Surrogate-model predictions

SiC in F-43m, As migration by the vacancy mechanism, 3C, on Si's site, paired with a vacancy of Si, charge +2 by estimated r2SCAN -> migration barrier 6.49 eV